Machine-learning estimates, not calculations

surrogate r2SCAN+rVV10 run on SrRuO3(010)/NdOCl(001) (remark: this method failed a lab check: work of separation) finished: separation work = 1 J/m²
surrogate r2SCAN+rVV10 run on C2/m Ni3Sn4(100) on Fm-3m CeO2(110) (remark: this method failed a lab check: work of separation) finished: separation work = 1.6 J/m²
surrogate r2SCAN+rVV10 run on Fm-3m Au(111) on Fm-3m ThN(100) finished: separation work = 2.6 J/m²
surrogate r2SCAN+rVV10 run on Ti(10-11)/Ta2Ni(211) finished: separation work = 4.6 J/m²
surrogate r2SCAN+rVV10 run on NiSi(001)/LaTe(100) finished: separation work = 1.6 J/m²
surrogate r2SCAN+rVV10 run on V(110)/Sr2SnS4(100) (remark: this method failed a lab check: work of separation) finished: separation work = 2.1 J/m²
surrogate r2SCAN+rVV10 run on Pbam Y4C5(010) on Cmcm ZrSi(001) finished: separation work = 2.6 J/m²
surrogate r2SCAN+rVV10 run on Cd(0001)/cubic LaAlO3(110) (remark: this method failed a lab check: work of separation) finished: separation work = 0.6 J/m²
surrogate r2SCAN+rVV10 run on MoC(10-10)/Hf2Te(001) finished: separation work = 2.1 J/m²
surrogate r2SCAN+rVV10 run on KZnF3(100)/CsAu(100) finished: separation work = 0.8 J/m²
surrogate r2SCAN+rVV10 run on In(110)/Ge3N4(10-10) (remark: this method failed a lab check: work of separation) finished: separation work = 2.1 J/m²
surrogate r2SCAN+rVV10 run on Pm-3m Ni3Si(100) on P21/m TiS3(001) (remark: this method failed a lab check: work of separation) finished: separation work = 2.5 J/m²
surrogate r2SCAN+rVV10 run on InF3(10-14)/cubic C(100) finished: separation work = 2.2 J/m²
surrogate r2SCAN+rVV10 run on MgAu(110)/Ta2C(01-11) finished: separation work = 2.4 J/m²
surrogate r2SCAN+rVV10 run on Zr5Si3(10-10)/cubic La2O3(110) (remark: this method failed a lab check: work of separation) finished: separation work = 1.8 J/m²
surrogate r2SCAN+rVV10 run on NbPd3(001)/Si(111) (remark: this method failed a lab check: work of separation) finished: separation work = 3.6 J/m²
surrogate r2SCAN+rVV10 run on ScRh3(100)/Nb(110) finished: separation work = 5.8 J/m²
surrogate r2SCAN+rVV10 run on HfSi2(010)/hexagonal C(0001) finished: separation work = 0.6 J/m²
surrogate r2SCAN+rVV10 run on ZnGeO3(0001)/ZnTe(111)B finished: separation work = 0.8 J/m²
surrogate r2SCAN+rVV10 run on InGaSb2(001) [zincblende (100)]/Li2PdO2(011) finished: separation work = 0.5 J/m²
surrogate r2SCAN+rVV10 run on Cu6Sn5(001)/RbF(100) (remark: this method failed a lab check: work of separation) finished: separation work = 0.4 J/m²
surrogate r2SCAN+rVV10 run on TbZn(110)/NbPd3(101) finished: separation work = 3.5 J/m²
surrogate r2SCAN+rVV10 run on RuAl(111)/Ti2AlN(0001) finished: separation work = 5.3 J/m²
surrogate r2SCAN+rVV10 run on Ta2Ni(110)/tetragonal ZrO2(100) (remark: this method failed a lab check: work of separation) finished: separation work = 2.6 J/m²
surrogate r2SCAN+rVV10 run on VN(100)/NaAlF4(010) (remark: this method failed a lab check: work of separation) finished: separation work = 0.3 J/m²
surrogate r2SCAN+rVV10 run on BaCu4S3(010)/SrZnF4(112) finished: separation work = 0.6 J/m²
surrogate r2SCAN+rVV10 run on Pbcn W2C(010) on Pm-3m ErMg(110) finished: separation work = 3.9 J/m²
surrogate r2SCAN+rVV10 run on F-43m BeTe(111)B on Fm-3m PbF2(111) finished: separation work = 0.7 J/m²
surrogate r2SCAN+rVV10 run on W2C(010)/CuGaS2(103) (remark: this method failed a lab check: work of separation) finished: separation work = 2.6 J/m²
surrogate r2SCAN+rVV10 run on R-3m MoB2(10-14) on R-3m Ca2AsI(0001) (remark: this method failed a lab check: work of separation) finished: separation work = 0.5 J/m²
surrogate r2SCAN+rVV10 run on K(110)/NiGe(011) (remark: this method has passed no lab check, and failed one on pairs that react) finished: ideal work of separation (W_sep) = 1.2 J/m²
surrogate r2SCAN+rVV10 run on Hf5Al3N(0001)/NaYS2(0001) (remark: this method failed a lab check: work of separation) finished: separation work = 1.4 J/m²